Surrogate-model predictions

Calculations on Fd-3m La2Zr2O7(110) on Cmc21 K2Se3(100) with surrogate r2SCAN+rVV10 yield a work of separation per unit area of 0.46 J m⁻².
With surrogate r2SCAN+rVV10, we obtain for P4/nmm ZrSiSe(001) on C2/c V2Se9(110) (remark: this method failed a lab check: work of separation) a work of separation per unit area of 0.24 J m⁻².
With surrogate r2SCAN+rVV10, we obtain for CsCl-type ErMg(100) grown on delafossite PtCoO2(01-12) a work of separation per unit area of 4.07 J m⁻².
Calculations on I4/mcm W2B(101) on I4/mcm Mo2B(001) with surrogate r2SCAN+rVV10 yield a work of separation per unit area of 6.08 J m⁻².
With surrogate r2SCAN+rVV10, we obtain for R-3m PtCoO2(0001) on Fm-3m Li2O(111) (remark: this method failed a lab check: work of separation) a work of separation per unit area of 1.42 J m⁻².
With surrogate r2SCAN+rVV10, we obtain for the interface between Sr(111) and molybdite-type MoO3(100) (remark: this method failed a lab check: a work of adhesion's change between two substrates) an interface separation energy of 4.33 J m⁻².
Calculations on delafossite PtCoO2(01-12) grown on cubic RuTe2(100) with surrogate r2SCAN+rVV10 (remark: this method failed a lab check: work of separation) yield a work of separation per unit area of 1.37 J m⁻².
Calculations on Pm-3m Sr3SnO(100) on Fm-3m LaMg3(100) with surrogate r2SCAN+rVV10 yield a work of separation per unit area of 1.5 J m⁻².
With surrogate r2SCAN+rVV10, we obtain for P4/mmm MnGa(001) on Pm-3m BaSnO3(100) (remark: this method failed a lab check: work of separation) a work of separation per unit area of 2.29 J m⁻².
With surrogate r2SCAN+rVV10, we obtain for hexagonal Ru(0001) grown on cubic V3Sn(111) a work of separation per unit area of 5.01 J m⁻².
With surrogate r2SCAN+rVV10, we obtain for I41md TaP(001) on Im-3m Li(100) a work of separation per unit area of 2.6 J m⁻².
With surrogate r2SCAN+rVV10, we obtain for P63/mmc Ti2InN(0001) on P4/nmm BiOBr(001) (remark: this method failed a lab check: work of separation) a work of separation per unit area of 1.63 J m⁻².
Calculations on P6/mmm CoSn(20-21) on Fm-3m Na2S(111) with surrogate r2SCAN+rVV10 (remark: this method failed a lab check: work of separation) yield a work of separation per unit area of 0.39 J m⁻².
Calculations on orthorhombic TlAgTe(001) grown on orthorhombic SrCaGe(100) with surrogate r2SCAN+rVV10 yield a work of separation per unit area of 1.3 J m⁻².
With surrogate r2SCAN+rVV10, we obtain for hexagonal YSi2(11-20) grown on orthorhombic Bi2O2S(021) (remark: this method failed a lab check: work of separation) a work of separation per unit area of 1.02 J m⁻².
With surrogate r2SCAN+rVV10, we obtain for hexagonal Zr5Al3C(0001) grown on cubic ThO2(111) (remark: this method failed a lab check: work of separation) a work of separation per unit area of 1.66 J m⁻².
Calculations on P63/mmc Ti2GaN(0001) on P-6m2 MoC(10-10) with surrogate r2SCAN+rVV10 yield a work of separation per unit area of 6.72 J m⁻².
Calculations on trigonal Ta2C(10-10) grown on cubic LaTe(100) with surrogate r2SCAN+rVV10 yield a work of separation per unit area of 2.13 J m⁻².
With surrogate r2SCAN+rVV10, we obtain for hexagonal Hf(10-11) grown on delafossite PtCoO2(01-12) a work of separation per unit area of 4.68 J m⁻².
Calculations on tetragonal TiAlN2(110) [rock salt (100)] grown on hexagonal LaCu2(10-11) with surrogate r2SCAN+rVV10 yield a work of separation per unit area of 1.46 J m⁻².
Calculations on P63/mcm Y5Si3(10-10) on P63/mmc MoTe2(0001) with surrogate r2SCAN+rVV10 (remark: this method failed a lab check: work of separation) yield a work of separation per unit area of 1.23 J m⁻².
Calculations on tetragonal Y2BiO2(001) grown on hexagonal Ta2AlC(0001) with surrogate r2SCAN+rVV10 yield a work of separation per unit area of 3.06 J m⁻².
Calculations on Fm-3m Au(100) on C2/m CuAl(11-2) with surrogate r2SCAN+rVV10 yield a work of separation per unit area of 2.81 J m⁻².
With surrogate r2SCAN+rVV10, we obtain for Ag(001) on MgAl2O4(001) (spinel structure) (remark: this method failed a lab check: a work of adhesion's change between two substrates) an interface separation energy of 0.72 J m⁻².
Calculations on Pm-3m ScRh3(110) on P-3m1 Sb2Te(0001) with surrogate r2SCAN+rVV10 yield a work of separation per unit area of 2.77 J m⁻².
With surrogate r2SCAN+rVV10, we obtain for Im-3m W(110) on Cmcm Fe3Al2Si4(021) a work of separation per unit area of 4.73 J m⁻².
Calculations on hexagonal TaSi2(10-11) grown on orthorhombic TlAgTe(100) with surrogate r2SCAN+rVV10 (remark: this method failed a lab check: work of separation) yield a work of separation per unit area of 1.14 J m⁻².
Calculations on body-centered cubic Ta(110) grown on hexagonal HfB2(10-11) with surrogate r2SCAN+rVV10 yield a work of separation per unit area of 4.5 J m⁻².
With surrogate r2SCAN+rVV10, we obtain for hexagonal LaCu2(10-11) grown on hexagonal ScTe(10-10) a work of separation per unit area of 0.83 J m⁻².
With surrogate r2SCAN+rVV10, we obtain for Pm-3m ZrRu(110) on P213 CoSi(100) a work of separation per unit area of 4.06 J m⁻².
Calculations on hexagonal Mg(10-10) grown on orthorhombic RuSb2(110) with surrogate r2SCAN+rVV10 (remark: this method failed a lab check: work of separation) yield a work of separation per unit area of 1.53 J m⁻².
Calculations on cubic SrMg(100) grown on hexagonal InGaO3(11-20) with surrogate r2SCAN+rVV10 (remark: this method failed a lab check: work of separation) yield a work of separation per unit area of 3.17 J m⁻².